# Output of a DFT surrogate for known or invented materials

We ran ML-r2SCAN+rVV10 with HSE06 band edges on Pb(111) on top of LaOCl(001) and found that its φBn is 1.5 eV.
When Cu2ZnGeSe4(001) (I-42m)/CdTe(110) (F-43m) is calculated with ML-r2SCAN+rVV10 with HSE06 band edges, the band offset VBM(film) − VBM(substrate) is 0.6 eV.
We ran ML-r2SCAN meta-GGA on orthorhombic ordered CoAs0.5P0.5 (space group Pmn2_1) and found that its predicted E_gap is 0.0 eV.
We ran ML-r2SCAN+D3 on amorphous S61Ge23Sb16 (remark: a learned potential made the glass) and found that its ΔEf is -0.2 eV per atom.
When Hf(0001) on top of YOF(0001) is calculated with ML-r2SCAN+rVV10 (remark: this method failed a lab check), the ideal work of separation is 0.8 J/m².
We ran ML-r2SCAN+rVV10 on amorphous BaO-Na2O-P2O5 (molar ratio 81.7:13:5.3) (remark: a learned potential made the glass) and found that its density is 5.1 g/cm^3.
When Sc5Si3 on β-Ga2O3(100) is calculated with ML-r2SCAN meta-GGA, the specific interfacial energy is -3.9 J/m².
We ran ML-r2SCAN meta-GGA on the amorphous HfO2/Mo3Y interface (remark: a learned potential made the glass) and found that its unrelaxed interfacial separation energy per unit area is 3.2 J/m².
We ran ML-HSE06 hybrid DFT on cubic Ge1 Ru2 Zn1 (space group Fm-3m) and found that its predicted E_gap is 0.0 eV.
We ran ML-r2SCAN meta-GGA on tetragonal Ge2 La1 Ni1 Zn1 (space group I-4m2) and found that its predicted E_gap is 0.0 eV.
We ran ML-r2SCAN+U on orthorhombic Mn1 O4 Ti1 (space group Pmn2_1) and found that its predicted E_gap is 1.5 eV.
We ran ML-evGW0 on monoclinic Ge1 Na2 O3 (space group C2/c) and found that its predicted E_gap is 6.7 eV.
We ran an ML model of the study of a defect (r2SCAN, against HSE06's band edges) on hydrogen at an interstitial site in tetragonal Ge1 Mg2 O4 (space group P4_122) (remark: further charges may be stable) and found that its defect formation enthalpy at mid-gap EF under the growth conditions most favourable to the defect is 0.8 eV.
We ran ML-r2SCAN meta-GGA on crystalline WZrN2 on amorphous ZrO2 with 2 O/nm² between them (remark: a learned potential made the glass) and found that its unrelaxed interfacial separation energy per unit area is 4.4 J/m².
When triclinic ordered In0.25Ga0.75Te0.75Se0.25 (space group P1) is calculated with ML-GW (G0W0@r2SCAN), the predicted E_gap is 1.8 eV.
We ran ML-r2SCAN meta-GGA on tetragonal Ca5 In6 Ir2 Li1 Ni1 (space group P4/mmm) and found that its Drude plasma frequency is 3.7 eV.
We ran ML-r2SCAN+rVV10 with HSE06 band edges on CuZn(110) on top of Ta2O5(111) and found that its φBn is 1.0 eV.
We ran ML-r2SCAN+rVV10 on amorphous Se88Hf12 (remark: a learned potential made the glass) and found that its density is 4.9 g/cm^3.
When Te3C8Se21SO7 (space group C2) is calculated with ML-r2SCAN+rVV10, the bulk modulus K is 16 GPa.
When the interface of AlAs0.3125P0.6875 with In0.75Al0.25As0.8125Sb0.1875, pseudomorphic on InP(001) is calculated with ML-HSE06 with spin–orbit coupling (remark: this method failed a lab check), the band offset VBM(first layer) − VBM(second layer) is -0.7 eV.
When Os(0001) on top of SrF2(111) is calculated with ML-r2SCAN+rVV10 with HSE06 band edges, the φBn is 3.8 eV.
We ran ML-HSE06 hybrid DFT on amorphous Ge44Sb14Se42 (remark: a learned potential made the glass) and found that its predicted Eg excluding tail states is 1.5 eV.
We ran ML-r2SCAN meta-GGA on orthorhombic Co2 Ge1 La1 (space group Cccm) and found that its predicted E_gap is 0.0 eV.
We ran ML-HSE06 hybrid DFT on triclinic Cl2 Cu1 Ge10 H8 O2 S2 (space group P-1) and found that its predicted E_gap is 1.6 eV.
We ran ML-HSE06 with spin–orbit coupling on the interface of In0.125Al0.875P with In0.0625Al0.9375As, pseudomorphic on InP(001) (remark: this method failed a lab check) and found that its band offset VBM(first layer) − VBM(second layer) is -0.2 eV.
We ran ML-HSE06 hybrid DFT on zirconium at the yttrium position in orthorhombic O2 Te1 Y2 (space group Fddd) (remark: further charges may be stable) and found that its acceptor level (-1/0) above Ev is 2.2 eV.
We ran ML-r2SCAN meta-GGA on LiCu2Se2 (space group P-4m2) and found that its ΔHf is -0.5 eV per atom.
When Bi2OS2(001) (P4/nmm)/Zn3P2(001) (P4_2/nmc) is calculated with ML-r2SCAN+rVV10 with HSE06 band edges, the band offset VBM(film) − VBM(substrate) is -1.3 eV.
When C10H8ClNO (space group P-1) is calculated with ML-r2SCAN+rVV10, the electron effective mass is 6 m₀.
We ran ML-r2SCAN+rVV10 with HSE06 band edges on a film of In(101) (I4/mmm) on TaRuSb(100) (F-43m) (remark: this method failed a lab check) and found that its φBn is 0.4 eV.
We ran ML-r2SCAN meta-GGA on the interchange of one Ta atom and one W atom in tetragonal Mo1 Ru3 Ta42 W2 (space group I4/mmm) (charge: 0) and found that its formation energy of a pair of neighbouring anti-site defects is -0.2 eV.
We ran ML-r2SCAN+D3 on amorphous Se61Ga19Te14Ge6 (remark: a learned potential made the glass) and found that its predicted Eg excluding tail states is 1.3 eV.